Estimates from a network trained on simulations:

Al3GeH4Pd6Zr18 (space group #189) / ML-r²SCAN / estimated E_gap 0.00 eV
melt-quenched amorphous Si-Ti-W-O-N (cation ratio Si:Ti:W = 73:19:8, N/(N+O) = 0.5) / ML-r²SCAN (remark: a learned potential made the glass) / DC dielectric constant 9.8
(01-12) Hf2Hg2P surface (space group #164) / ML-r²SCAN / vacuum work function 4.16 eV
BNaO6Si2 (space group #15), C_B center / ML-HSE (remark: further charges may be stable) / transition level ε(+1/0) measured from the VBM 4.47 eV
amorphous Y59As25Sc11Al5 oxide / ML-r²SCAN (remark: a learned potential made the glass) / formation energy per atom -3.24 eV per atom
InAlP2(001) with a Ca5Si3 overlayer / ML-r²SCAN / interfacial energy γ -0.87 J m⁻²
Ge8MoZn5 (space group #119) / ML-r²SCAN / estimated E_gap 0.00 eV
(100) NdOPb surface (space group #129) / ML-r²SCAN / vacuum work function 2.99 eV
AlN(10-10) with a Pt3In overlayer / ML-r2SCAN with HSE06 band edges (remark: this method failed a lab check) / ΦBn 3.37 eV
La2P4Pd3Ti (space group #115) / ML-r²SCAN / bare plasma frequency ωpl 2.72 eV
AlGa2Te3 (space group #12), Hg_Te center / an ML model of the study of a defect (r2SCAN+rVV10, against HSE06's band edges) (remark: further charges may be stable) / E_f(defect) at EF = (EV + EC)/2 for the most favorable chemical potentials 1.67 eV
Pnnm InS(010) on R-3m NaScO2(10-11) / ML-r2SCAN+rVV10 with HSE06 band edges / band offset VBM(InS) − VBM(NaScO2) 1.27 eV
Ca4HfN4 (space group Cmcm), (310) surface / ML-r²SCAN / ionization energy 2.44 eV
BBiGa2O6 (space group #15) / ML-HSE / optical dielectric constant 3.85
LiO8P3 (space group #15), Nb_P center / ML-HSE (remark: further charges may be stable) / transition level ε(0/−1) measured from the VBM 5.33 eV
C24H24Sn2Mo6 (space group #2) / ML-r2SCAN+rVV10 / conduction-band effective mass 4.1 m₀
Au2BiY2 (space group #127) / ML-r²SCAN / shear modulus μ 27.3 GPa
Mg2Bi3Pd5Pt25 (space group P4/mmm) / ML-r²SCAN / estimated E_gap 0.00 eV
melt-quenched amorphous Si-Al-W-O-N (cation ratio Si:Al:W = 62:23:15, N/(N+O) = 0.08) / ML-r2SCAN with HSE06's shift (remark: a learned potential made the glass; this method failed a lab check) / estimated Tauc-plot optical bandgap 4.51 eV
In2Co2SbAs3 (space group Cc), interstitial Co / ML-r2SCAN+rVV10 with HSE06 band edges (remark: further charges may be stable) / transition level ε(+1/0) measured from the VBM 0.47 eV
CsPaBr6 (space group R-3m) / ML-r2SCAN+rVV10 (remark: without LO-TO splitting) / top zone-centre optical mode 216 cm-1
Al(111)–1L-SnS2 interface / ML-r2SCAN+rVV10 / work per unit area to rigidly separate the interface 6.66 J m⁻²
Nb2S9 (space group #2), P_S center / ML-HSE (remark: further charges may be stable) / transition level ε(0/−1) measured from the VBM 0.76 eV
Ge3H48PdS8 (space group #2) / ML-r2SCAN+rVV10 / K0 9.7 GPa
Mg3Ni3S18Tl2Y6 (space group #23) / ML-HSE / estimated E_gap 1.66 eV
calcium orthogermanate (Ca2GeO4) (space group #139), H_i center, under the most favorable growth conditions for the defect / ML-r2SCAN with HSE06 band edges (remark: further charges may be stable) / defect formation enthalpy with the Fermi energy at midgap 1.20 eV
OsRu3O4F20 (space group R3m) / ML-r2SCAN+rVV10 / conduction-band effective mass 31 m₀
Ag6Cl24Li8Na4Sn3 (space group #2), Vac_Ag (q = 0) center, Ag-rich limit / ML-r2SCAN+rVV10 / defect formation energy 0.51 eV
Cu16FeIn7O32 (space group #5) / ML-r2SCAN+U / estimated E_gap 0.45 eV
InP0.875As0.125/In0.125Ga0.875As0.6875P0.3125 heterojunction, pseudomorphic on GaAs0.9375P0.0625(001) / ML-HSE06 + SOC (remark: this method failed a lab check) / band offset CBM(In0.125Ga0.875As0.6875P0.3125) − CBM(InAs0.125P0.875) 0.24 eV
ZnSe(001) with an AuGa2 overlayer / ML-r²SCAN / interfacial energy γ 0.58 J m⁻²
Mg6PdSi2Sn3 (space group #227) / ML-r²SCAN / resistivity ρ at 300 K 62 uOhm cm